## Sc5Al6Ga13Cu (space group P2/c)
ML-r2SCAN results
visible transmittance T_vis at a film thickness of 10 nm: 14 %

## Y2Pd2Mg3 (space group Amm2, no. 38)
ML-r2SCAN results
visible transmittance T_vis at a film thickness of 10 nm: 34 %

## La2Cu3SbPb4 (space group P-4m2)
ML-r2SCAN results
visible transmittance T_vis at a film thickness of 10 nm: 21 %

## Hf6Sc3Ni2Ru6 (space group R3m)
ML-r2SCAN results
visible transmittance T_vis at a film thickness of 10 nm: 23 %

## Mg17Zr5Zn10Cu24 (space group P4/mmm, no. 123)
ML-r2SCAN results
visible transmittance T_vis at a film thickness of 10 nm: 27 %

## Fe3PtRh8 (space group I4/mmm)
ML-r2SCAN results
visible transmittance T_vis at a film thickness of 10 nm: 11 %

## Zn7Al6 (space group R-3m, no. 166)
ML-r2SCAN results
visible transmittance T_vis at a film thickness of 10 nm: 9 %

## NiPd2Pt6Rh3 (space group R-3m, no. 166)
ML-r2SCAN results
visible transmittance T_vis at a film thickness of 10 nm: 16 %

## SrNi3Si2 (space group P63/mmc)
ML-r2SCAN results
visible transmittance T_vis at a film thickness of 10 nm: 41 %

## LaYTa4Cu9Au9 (space group P-43m, no. 215)
ML-r2SCAN results
visible transmittance T_vis at a film thickness of 10 nm: 23 %

## Co5Mo6Ir4Pd5 (space group R-3, no. 148)
ML-r2SCAN results
visible transmittance T_vis at a film thickness of 10 nm: 11 %

## Zr4Nb8As13 (space group Pc, no. 7)
ML-r2SCAN results
visible transmittance T_vis at a film thickness of 10 nm: 25 %

## LaGa5 (space group Immm)
ML-r2SCAN results
visible transmittance T_vis at a film thickness of 10 nm: 13 %

## Ir3Cu2Sn (space group Cmcm, no. 63)
ML-r2SCAN results
visible transmittance T_vis at a film thickness of 10 nm: 23 %

## Y2NiCu3Al4 (space group P3m1, no. 156)
ML-r2SCAN results
visible transmittance T_vis at a film thickness of 10 nm: 39 %

## LaYRhCo (space group P4/m, no. 83)
ML-r2SCAN results
visible transmittance T_vis at a film thickness of 10 nm: 21 %

## Y6O (space group P-31m, no. 162)
ML-r2SCAN results
visible transmittance T_vis at a film thickness of 10 nm: 30 %

## NiAgPt2 (space group Cmmm)
ML-r2SCAN results
visible transmittance T_vis at a film thickness of 10 nm: 24 %

## Fe4IrSi (space group P4/mcc, no. 124)
ML-r2SCAN results
visible transmittance T_vis at a film thickness of 10 nm: 21 %

## RbAg3Al2 (space group I4/mcm, no. 140)
ML-r2SCAN results
visible transmittance T_vis at a film thickness of 10 nm: 27 %

## Ti8Zn2Cr3Ni10Mo (space group P4/nmm, no. 129)
ML-r2SCAN results
visible transmittance T_vis at a film thickness of 10 nm: 18 %

## Sc2MoAg (space group P4/mmm, no. 123)
ML-r2SCAN results
visible transmittance T_vis at a film thickness of 10 nm: 26 %

## Sc3Ag3Au2 (space group Fmmm, no. 69)
ML-r2SCAN results
visible transmittance T_vis at a film thickness of 10 nm: 35 %

## Sc9Al3InPd3 (space group Pmmn, no. 59)
ML-r2SCAN results
visible transmittance T_vis at a film thickness of 10 nm: 30 %

## Ba2AgGa4Ge3 (space group P-4m2, no. 115)
ML-r2SCAN results
visible transmittance T_vis at a film thickness of 10 nm: 21 %

## Y5Al3Ag8Ge2 (space group Pmm2, no. 25)
ML-r2SCAN results
visible transmittance T_vis at a film thickness of 10 nm: 27 %

## SmScRu2Si2 (space group Pmn21, no. 31)
ML-r2SCAN results
visible transmittance T_vis at a film thickness of 10 nm: 25 %

## PdFe4Zn4 (space group I4/mmm, no. 139)
ML-r2SCAN results
visible transmittance T_vis at a film thickness of 10 nm: 28 %

## CaNa6 (space group Pm-3m, no. 221)
ML-r2SCAN results
visible transmittance T_vis at a film thickness of 10 nm: 75 %

## ZrZnAuIn (space group F-43m, no. 216)
ML-r2SCAN results
visible transmittance T_vis at a film thickness of 10 nm: 23 %

## Ca2AgGa6Al (space group C2/m)
ML-r2SCAN results
visible transmittance T_vis at a film thickness of 10 nm: 15 %

## Y8Pd2Au (space group C2/m, no. 12)
ML-r2SCAN results
visible transmittance T_vis at a film thickness of 10 nm: 32 %